Learned estimates of DFT results for known or invented materials (not first-principles results).

ML-r²SCAN with HSE06 band edges run on Si(110) covered by Fe₃Si (remark: this method failed a lab check) finished: electron barrier = 0.43 eV